Predictions of a model fitted to DFT for materials that may not exist (not first-principles results)

Formula	Symmetry	Method	Imaginary dielectric function ε_2 (interband only) at 0.75 eV
YPd2P	Cmcm	ML-DFT-r2SCAN	28.3
Sc4IrGe8	Pmm2	ML-DFT-r2SCAN	51
TiV2Si	P4mm	ML-DFT-r2SCAN	46.4
HoSc7Mn9Al7Ru7	Pmn21	ML-DFT-r2SCAN	42.4
Sr2Au3Ge6	P-62m	ML-DFT-r2SCAN	42.1
ScNiPdIn	F-43m	ML-DFT-r2SCAN	30.5
La2AlCu2Pt3Rh6	C222	ML-DFT-r2SCAN	61
Sr2Zn3Si	Pmm2	ML-DFT-r2SCAN	27.0